Estimated by a model fitted to DFT

{"compound": "zircon-type HfSiO4", "system": "nearest-neighbor pair of an O interstitial and an As atom occupying an O site", "method": "surrogate HSE06", "binding energy of the neutral pair [eV]": 3.01}
{"compound": "bixbyite Y2O3", "system": "first-neighbour pair formed by N substituting for O and As substituting for O", "method": "ML-predicted HSE06", "binding energy when E_F lies at mid-gap [eV]": 1.09}
{"compound": "C-type Sc2O3", "system": "one Cr atom in an interstitial position directly beside one Ge atom in place of a host Sc atom", "method": "surrogate HSE06", "complex binding energy for total charge +4 [eV]": -0.28}
{"compound": "SnO2", "system": "Ta on interstitial sites with charge +4, rutile", "method": "estimated r2SCAN", "migration barrier [eV]": 1.26}
{"compound": "c-BN", "system": "S on N's site next to interstitial F", "method": "estimated HSE06", "binding energy of the neutral pair [eV]": 5.55}
{"compound": "ZnSe", "space_group": "F-43m", "system": "S migration by the vacancy mechanism, zinc-blende, on Se's site, paired with a vacancy of Se, charge +2", "method": "estimated HSE06", "migration barrier [eV]": 1.53}
{"compound": "monoclinic HfO2", "space_group": "P21/c", "system": "Sr atom occupying a Hf site beside a P atom occupying an O site", "method": "surrogate HSE06", "remark": "shallow levels aren't counted", "-1/-3 level relative to the VBM [eV]": 3.24}
{"compound": "tetragonal SrTiO3", "space_group": "I4/mcm", "system": "first-neighbour pair formed by the Cu interstitial and Cl at a site normally held by O", "method": "estimated HSE06", "remark": "shallow levels aren't counted", "ε(+3/+2) referenced to the valence band edge [eV]": 1.51}
{"compound": "germanium", "system": "Zn_Ge-Li_i pair", "method": "estimated HSE06", "binding energy with pair and constituents neutral [eV]": 1.46}
{"compound": "α-Al2O3", "system": "extra Ni atom between lattice sites paired with Y substituting for Al at nearest-neighbour distance", "method": "surrogate HSE06", "binding energy for E_F pinned at the conduction band's bottom [eV]": 0.74}
{"compound": "SiC", "system": "Cr interstitial carrying total charge 0, 3C", "method": "ML-predicted r2SCAN", "energy barrier for diffusion (excluding formation) [eV]": 3.16}
{"compound": "zinc-blende GaAs", "system": "Na_Ga substitution paired with Si at an As site", "method": "ML-predicted HSE06", "Fermi-level-dependent binding energy at the conduction band's bottom [eV]": -1.07}
{"compound": "anatase TiO2", "system": "Fe_i interstitial beside a Si_O substitution", "method": "estimated HSE06", "pair binding energy at total charge +5 [eV]": -0.12}
{"compound": "β-Ga2O3", "space_group": "C2/m", "system": "La on Ga's site next to Zn on Ga's site", "method": "estimated HSE06", "remark": "shallow levels aren't counted", "+1/0 ionization level above the VBM [eV]": 0.69}
{"compound": "quartz-type GeO2", "system": "gallium at a germanium site beside chlorine substituting for oxygen", "method": "ML-predicted HSE06", "remark": "shallow levels aren't counted", "+1/0 level, VBM-referenced [eV]": 0.57}
{"compound": "α-quartz SiO2", "space_group": "P3221", "system": "vacancy on the oxygen site paired with a sodium atom at an interstitial site", "method": "estimated HSE06", "remark": "shallow levels aren't counted", "ε(+3/+1) above the valence band maximum [eV]": 1.65}